According to ML-HSE06, N on In's site in In3AlN4 (space group Pm) (remark: further charges may be stable) has a (0/−1) charge transition level above the VBM of 1.68 eV. At the ML-DD-RSH-CAM level, a magnesium-on-lanthanum substitution in LaY7O12 (space group C2/c) (remark: further charges may be stable) shows a (0/−1) charge transition level above the VBM of 2.09 eV. According to ML-r2SCAN with HSE06 band edges, a copper-on-strontium substitution in SrSnMoSe6 (space group P312) (remark: further charges may be stable) has a (0/−1) charge transition level above the VBM of 0.41 eV. According to ML-r2SCAN with HSE06 band edges, Pd on Al's site in AlP (space group F-43m) (remark: further charges may be stable) has a (0/−1) charge transition level above the VBM of 1.28 eV. At the ML-HSE06 level, a vacant zinc site in Cu2ZnGeTe3S (space group Cm) (remark: further charges may be stable) shows a (0/−1) charge transition level above the VBM of 0.04 eV. According to ML-r2SCAN with HSE06 band edges, a niobium-on-hafnium substitution in ordered Hf0.5Ti0.5O2 (space group P-1) (remark: further charges may be stable) has a (0/−1) charge transition level above the VBM of 4.21 eV. At the ML-HSE06 level, a silver-on-silicon antisite in Ag2SiSeS2 (space group Imm2) (remark: further charges may be stable) shows a (0/−1) charge transition level above the VBM of 0.48 eV. At the ML-HSE06 level, a vacant oxygen site in BTaO4 (space group P2/c) (remark: further charges may be stable) shows a (0/−1) charge transition level above the VBM of 4.71 eV. At the ML-r2SCAN with HSE06 band edges level, a fluorine-on-oxygen substitution in SrAu2O4 (space group I41/a) (remark: further charges may be stable) shows a (0/−1) charge transition level above the VBM of 2.54 eV. According to ML-r2SCAN+rVV10 with HSE06 band edges, an antimony-on-tellurium substitution in Cu3NbTe4 (space group P-43m) (remark: further charges may be stable) has a (0/−1) charge transition level above the VBM of 0.25 eV. At the ML-DD-RSH-CAM level, an aluminum-on-calcium antisite in CaAl2Se4 (space group Fddd) (remark: further charges may be stable) shows a (0/−1) charge transition level above the VBM of 2.22 eV. At the ML-HSE06 level, Al on Sn's site in BaAu2SnS4 (space group C2221) (remark: further charges may be stable) shows a (0/−1) charge transition level above the VBM of 0.02 eV. According to ML-HSE06, a tin-on-gallium substitution in ordered Ga0.25Al0.75As (space group P-43m) (remark: further charges may be stable) has a (0/−1) charge transition level above the VBM of 2.06 eV. According to ML-DD-RSH-CAM, Ca on Rb's site in Rb2CaH4 (space group I4/mmm) (remark: further charges may be stable) has a (0/−1) charge transition level above the VBM of 5.70 eV. According to ML-HSE06, a vacant selenium site in Ag2Al2Se3Te (space group C2) (remark: further charges may be stable) has a (0/−1) charge transition level above the VBM of 1.77 eV. At the ML-HSE06 level, a vacant scandium site in Sc4In2S9 (space group P-3c1) (remark: further charges may be stable) shows a (0/−1) charge transition level above the VBM of 0.87 eV. According to ML-HSE06, H vacancy in ZnCd3H8 (space group Ibam) (remark: further charges may be stable) has a (0/−1) charge transition level above the VBM of 2.42 eV. According to ML-DD-RSH-CAM, a fluorine-on-selenium substitution in TeSe (space group P1) (remark: further charges may be stable) has a (0/−1) charge transition level above the VBM of 0.57 eV. At the ML-r2SCAN with HSE06 band edges level, an aluminum-on-titanium substitution in ordered Zr0.5Ti0.5O2 (space group P2/c) (remark: further charges may be stable) shows a (0/−1) charge transition level above the VBM of 0.95 eV. According to ML-HSE06, a hydrogen-on-oxygen substitution in copper aluminum oxide (space group R-3m) (remark: further charges may be stable) has a (0/−1) charge transition level above the VBM of 1.89 eV. At the ML-r2SCAN+rVV10 with HSE06 band edges level, a magnesium-on-potassium antisite in KMg2NbSe4 (space group Ama2) (remark: further charges may be stable) shows a (0/−1) charge transition level above the VBM of 1.34 eV. At the ML-r2SCAN with HSE06 band edges level, a vacant sodium site in NaLi3GeO4 (space group I4/m) (remark: further charges may be stable) shows a (0/−1) charge transition level above the VBM of 1.50 eV. According to ML-r2SCAN with HSE06 band edges, a vanadium-on-titanium substitution in Ca2ZrTiSi2O10 (space group P-1) (remark: further charges may be stable) has a (0/−1) charge transition level above the VBM of 3.60 eV. At the ML-r2SCAN+rVV10 with HSE06 band edges level, a vacant lanthanum site in La4As2Se3 (space group Immm) (remark: further charges may be stable) shows a (0/−1) charge transition level above the VBM of 0.27 eV. According to ML-r2SCAN+rVV10 with HSE06 band edges, Na on Cd's site in CdZn4Te4S (space group Imm2) (remark: further charges may be stable) has a (0/−1) charge transition level above the VBM of 0.04 eV. According to ML-r2SCAN with HSE06 band edges, a carbon-on-phosphorus substitution in BaP10 (space group Cmc21) (remark: further charges may be stable) has a (0/−1) charge transition level above the VBM of 0.77 eV. According to ML-r2SCAN with HSE06 band edges, a niobium-on-hafnium substitution in Y2Hf2O5Se2 (space group I4/mmm) (remark: further charges may be stable) has a (0/−1) charge transition level above the VBM of 2.48 eV. According to ML-r2SCAN with HSE06 band edges, Cl on S's site in Ir2S3 (space group Pbcn) (remark: further charges may be stable) has a (0/−1) charge transition level above the VBM of 1.67 eV. According to ML-r2SCAN+rVV10 with HSE06 band edges, Ag on Ge's site in La3CuGeSe7 (space group P63) (remark: further charges may be stable) has a (0/−1) charge transition level above the VBM of 0.54 eV. At the ML-DD-RSH-CAM level, an aluminum-on-scandium antisite in Sr2ScAlS5 (space group Cmc21) (remark: further charges may be stable) shows a (0/−1) charge transition level above the VBM of 3.37 eV. At the ML-DD-RSH-CAM level, a silicon-on-arsenic substitution in CdInAsS (space group R3m) (remark: further charges may be stable) shows a (0/−1) charge transition level above the VBM of 0.26 eV. At the ML-r2SCAN+rVV10 with HSE06 band edges level, a vacant zinc site in AlZn4InAg2S8 (space group P-1) (remark: further charges may be stable) shows a (0/−1) charge transition level above the VBM of 0.70 eV.